{"formula": "VCr₂F₅", "sg": "P1̄", "xc": "ML-r²SCAN+U+rVV10", "splitting between the top valence band and the next same-spin band [eV]": 0.119}
{"formula": "Mg₅In₂Ag₅", "sg": "C2/m", "xc": "ML-r²SCAN", "volume-normalized absorption cross section of a small nanosphere in water (700–1350 nm) [μm²/μm³]": 2.68}
{"formula": "Co2Ni2Pt5", "sg": "I4/mmm", "xc": "ML-LDA", "atomic volume [Å³ per atom]": 12.8}
{"formula": "Li(NH₃)₂Br", "sg": "C2/c", "xc": "ML-r²SCAN+rVV10 shifted to the HSE06 gap", "refractive index extrapolated to infinite wavelength": 1.594}